Surrogate-model predictions

Calculations on the niobium–bromine complex (Nb(Ga)–Br(P)) in GaP with estimated HSE06 yield a binding energy Eb (Br(P)⁺² + Nb(Ga)⁺¹ -> (Br(P)–Nb(Ga))⁺³, positive means attraction) of -0.4 eV.
Calculations on interstitial Cu next to interstitial Li in rutile TiO2 [P42/mnm] with ML-estimated HSE06 yield a binding energy Eb (neutral defects, positive means attraction) of 0.1 eV.
Calculations on the germanium–aluminum complex (Ge(In)–Al(Ga)) in CuAu-I ordered In₀.₅Ga₀.₅As (ordered alloy structure) with ML-predicted HSE06 yield a binding energy Eb (EF at the CBM, positive means attraction) of -0.02 eV.
Calculations on the vacancy–arsenic complex (V(Al)–As(N)) in AlN with ML-HSE06 yield a binding energy Eb (As(N)⁺² + V(Al)⁺¹ -> (As(N)–V(Al))⁺³, positive means attraction) of 6.44 eV.
With surrogate HSE06, we obtain for the sulfur–magnesium complex (S(O)–Mg(Cu)) in cuprite Cu₂O a binding energy Eb (Mg(Cu)⁺¹ + S(O)⁰ -> (Mg(Cu)–S(O))⁺¹, positive means attraction) of 0.03 eV.
With ML-predicted HSE06, we obtain for the cobalt–vacancy complex (Coᵢ–V(Zn)) in ZnO a binding energy Eb (V(Zn)⁻¹ + Coᵢ⁺² -> (V(Zn)–Coᵢ)⁺¹, positive means attraction) of 3.88 eV.
Calculations on the antimony–cadmium complex (Sb(Al)–Cd(Al)) in α-Al₂O₃ with ML-HSE06 yield a binding energy Eb (Cd(Al)⁻¹ + Sb(Al)⁻² -> (Cd(Al)–Sb(Al))⁻³, positive means attraction) of -0.46 eV.
Calculations on B on C's site next to Zn on C's site in C [Fd-3m] with ML-estimated HSE06 yield a binding energy Eb (B(C)⁻¹ + Zn(C)⁺¹ + h⁺ -> (B(C)–Zn(C))⁺¹, positive means attraction) of 2.53 eV.
With estimated HSE06, we obtain for interstitial N next to interstitial Na in rutile GeO2 [P42/mnm] a binding energy Eb (Nᵢ⁺¹ + Naᵢ⁺¹ -> (Nᵢ–Naᵢ)⁺², positive means attraction) of 0.11 eV.
With ML-estimated HSE06, we obtain for the arsenic–arsenic complex (As(Si)–As(O)) in alpha-quartz SiO₂ [P3₂21] a binding energy Eb (As(O)⁺² + As(Si)⁺¹ -> (As(O)–As(Si))⁺³, positive means attraction) of 0.2 eV.
With surrogate HSE06, we obtain for the nickel–beryllium complex (Niᵢ–Beᵢ) in GaAs a binding energy Eb (EF at the CBM, positive means attraction) of 0.45 eV.
Calculations on O on N's site next to P on N's site in BN [F-43m] with ML-estimated HSE06 yield a binding energy Eb (O(N)⁺¹ + P(N)⁰ -> (O(N)–P(N))⁺¹, positive means attraction) of 0 eV.
With estimated HSE06, we obtain for the vacancy–tellurium complex (V(B)–Te(As)) in cubic BAs a binding energy Eb (Te(As)⁺¹ + V(B)⁻¹ -> (Te(As)–V(B))⁰, positive means attraction) of 1.62 eV.
With ML-estimated HSE06, we obtain for the vacancy–germanium complex (V(Zn)–Ge(Zn)) in InGaZnO₄ [P2/m] (ordered alloy structure) a binding energy Eb (Ge(Zn)⁺² + V(Zn)⁻¹ -> (Ge(Zn)–V(Zn))⁺¹, positive means attraction) of 1.2 eV.
Calculations on the niobium–magnesium complex (Nb(Ga)–Mg(Ga)) in GaN with ML-estimated HSE06 yield a binding energy Eb (Mg(Ga)⁻¹ + Nb(Ga)⁺¹ -> (Mg(Ga)–Nb(Ga))⁰, positive means attraction) of 0.63 eV.
With ML-predicted HSE06, we obtain for the gallium–beryllium complex (Ga(In)–Be(In)) in bixbyite In₂O₃ [Ia3̄] a binding energy Eb (neutral defects, positive means attraction) of 0.12 eV.
With ML-estimated HSE06, we obtain for the carbon–lithium complex (Cᵢ–Li(Zr)) in monoclinic ZrO₂ a binding energy Eb (EF at midgap, positive means attraction) of 4.57 eV.
With estimated HSE06, we obtain for B on In's site next to interstitial K in zinc-blende InP [F-43m] a binding energy Eb (neutral defects, positive means attraction) of 0.07 eV.
With ML-estimated HSE06, we obtain for B on Si's site next to Mg on Si's site in 4H-SiC [P63mc] a binding energy Eb (B(Si)⁻¹ + Mg(Si)⁻² -> (B(Si)–Mg(Si))⁻³, positive means attraction) of -0.86 eV.
Calculations on the nitrogen–hydrogen complex (Nᵢ–Hᵢ) in zinc blende Si₀.₅Ge₀.₅ (ordered alloy structure) with ML-HSE06 yield a binding energy Eb (Hᵢ⁺¹ + Nᵢ⁻¹ -> (Hᵢ–Nᵢ)⁰, positive means attraction) of 1.97 eV.
With ML-estimated HSE06, we obtain for Ti on Mo's site next to Zn on Mo's site in 2H-MoS2 [P63/mmc] a binding energy Eb (EF at midgap, positive means attraction) of -0.02 eV.
With surrogate HSE06, we obtain for the zinc–iron complex (Zn(Be)–Fe(Be)) in wurtzite BeO [P6₃mc] a binding energy Eb (EF at midgap, positive means attraction) of 0.15 eV.
Calculations on the zinc–gallium complex (Zn(Ge)–Ga(Ge)) in Ge with ML-predicted HSE06 yield a binding energy Eb (Ga(Ge)⁻¹ + Zn(Ge)⁻² + h⁺ -> (Ga(Ge)–Zn(Ge))⁻², positive means attraction) of -0.38 eV.
With estimated HSE06, we obtain for the chromium–iodine complex (Crᵢ–I(O)) in hexagonal La₂O₃ a binding energy Eb (neutral defects, positive means attraction) of 0.81 eV.
With surrogate HSE06, we obtain for the cobalt–calcium complex (Coᵢ–Ca(Hf)) in monoclinic HfO₂ a binding energy Eb (Ca(Hf)⁻² + Coᵢ⁺¹ -> (Ca(Hf)–Coᵢ)⁻¹, positive means attraction) of 0.87 eV.
With ML-predicted HSE06, we obtain for Na on Ga's site next to Sn on Ga's site in β-Ga2O3 [C2/m] a binding energy Eb (Na(Ga)⁻² + Sn(Ga)⁺¹ -> (Na(Ga)–Sn(Ga))⁻¹, positive means attraction) of 0.87 eV.
With ML-estimated HSE06, we obtain for the titanium–carbon complex (Ti(Mg)–C(O)) in MgO a binding energy Eb (C(O)⁻² + Ti(Mg)⁺¹ -> (C(O)–Ti(Mg))⁻¹, positive means attraction) of 2.22 eV.
With surrogate HSE06, we obtain for P on Si's site next to interstitial Mn in β-Si3N4 [P63/m] a binding energy Eb (EF at the CBM, positive means attraction) of 1.14 eV.
Calculations on the tin–sodium complex (Snᵢ–Na(Sn)) in rutile SnO₂ with ML-HSE06 yield a binding energy Eb (Na(Sn)⁻¹ + Snᵢ⁺⁴ -> (Na(Sn)–Snᵢ)⁺³, positive means attraction) of 4.27 eV.
Calculations on the hydrogen–lanthanum complex (Hᵢ–La(Si)) in sinoite (Si₂N₂O) with ML-predicted HSE06 yield a binding energy Eb (La(Si)⁻¹ + Hᵢ⁺¹ -> (La(Si)–Hᵢ)⁰, positive means attraction) of 1.94 eV.
With estimated HSE06, we obtain for the rhenium–sodium complex (Re(Hf)–Na(Zr)) in ordered Hf₀.₅Zr₀.₅O₂ [Pc] (ordered alloy structure) a binding energy Eb (Na(Zr)⁰ + Re(Hf)⁺³ -> (Na(Zr)–Re(Hf))⁺³, positive means attraction) of 0.31 eV.
With ML-predicted HSE06, we obtain for interstitial C next to interstitial Co in rhombohedral LaAlO3 [R-3c] a binding energy Eb (Cᵢ⁻² + Coᵢ⁺¹ -> (Cᵢ–Coᵢ)⁻¹, positive means attraction) of 1.33 eV.